Approximate values: calculated results with some random noise added.

The minimum computed energy of the pair at 3.08 Å relative to the pair at its shortest separation (total charge -2) that approximate DFT-r2SCAN assigns to the C_N–Ca_Al pair in w-AlN is -0.49 eV.
For reference, the approximate DFT-r2SCAN three-dimensional migration energy for H migration by the interstitial mechanism in ZnTe (F-43m, zinc-blende, charge +1) is 0.35 eV.
For interstitial beryllium (Beᵢ) diffusion in zinc-blende ZnS (2+ charge state), the three-dimensional migration energy expected from approximate DFT-r2SCAN is 0.9 eV.
Within the approximate DFT-r2SCAN approximation, the minimum computed energy of the pair at 4.34 Å relative to the pair at its shortest separation (total charge -2) for the F_O–V_In pair in bixbyite In₂O₃ takes the value about 1.22 eV.
Applied to the N_O–Liᵢ pair in α-quartz SiO₂ (remark: the host may rearrange around N_O–Li_i(-2); some electrons of N_O–Li_i(-2) may be the host's own), approximate DFT-r2SCAN gives the metastable double acceptor level (-1/-2) above Ev as 6.2 eV.
Approximate r2SCAN+rVV10 puts the interface separation energy for a tetragonal VNi₃(101)/chalcopyrite CaGeN₂(110) stack (remark: this method failed a lab check: work of separation) at about 3.52 J m-2.
The approximate DFT-r2SCAN data give the interfacial segregation energy relative to bulk In₀.₅Ga₀.₅P for Sc incorporated on Ga or In sites at the In₀.₅Ga₀.₅P/GaAs(001) heterojunction interface (1.56×10¹⁴ per cm²) as 0.19 eV.
Approximate DFT-HSE06 | Sc in place of Ga or In at the interface of In0.25Ga0.75N on GaN(0001) (2.85×10¹⁴ per cm²) (remark: a nearly equal site gives another shift) | interfacial segregation energy relative to bulk In₀.₂₅Ga₀.₇₅N | about 0.05 eV
In the case of Al on Si's site next to Y on Zr's site in ZrSiO4 (I41/amd), the acceptor level (0/-1) below Ec from approximate DFT-HSE06 is about 5.70 eV.
Approximate r2SCAN with HSE06 band edges Schottky barrier height for electrons for the AlN(0001)–TiSe interface (remark: this method failed its lab check): 1.4 eV.
When the Ga_Ge–Fᵢ pair in diamond-cubic Ge (#227) is treated with approximate DFT-r2SCAN, the transition level (0/-2) above Ev is 0.42 eV.
The Schottky barrier height for electrons that approximate r2SCAN with HSE06 band edges assigns to the AlN(0001)–ZrW₂ interface (remark: this method failed its lab check) is 2.87 eV.
The approximate DFT-HSE06 data give the metastable triple donor level (+3/+2) above Ev for a vacancy of O next to interstitial H in β-Ga2O3 (C2/m) as 2.87 eV.
